Estimates, from a fitted model

# ML-estimated lattice constant a [Å]
I4/mmm BaCrRuAs2 4.056
P6/mmm Sm3Cu13B2 5.303
P-3m1 PrCdAgAs2 4.389
Fm-3m Rb2SnF6 7.10
I4/mmm GdSn2Ti2 4.847
I-4 AgCuHgGeTe4 6.248
P4/nmm YCuSb2 4.249
P63/mmc MnTa4Se8 5.613
P-62m Sc6OsBe2 8.43
Im-3m NiGe4 6.61
P-43n Na7TaN4 7.67
P-62m LaSiGa 4.306
Fd-3m Mg3GaCo2 9.25
I41/a ScZn2O4 4.410
Fm-3m K0.01Na0.99 5.713
F-43m BGe2N 4.790
P4/nmm ScClO 3.673
F-43m YNi0.66Pt0.34Bi 6.69
F-43m TbNiAs 5.010
Pm-3m Mn2.36Fe0.57Co0.03Pt1.04 3.924
P-3m1 Rb2Pd7 5.078
R-3m Cd0.03Co0.97CuO2 2.909
Pm-3 KZn(ClO2)3 7.23
P-62m ErGaMn 6.33
P-3m1 Al3Co1.3Cu0.7 4.256
Fm-3m Cu0.96Ag0.04 5.229
P6/mmm Lu0.45Zr0.45Fe6Sn6 5.699
Pm-3m Re0.26W0.74O3 4.880
I4/mmm CsCuI3 8.34
P63mc Rb3Ca3AlP4 9.55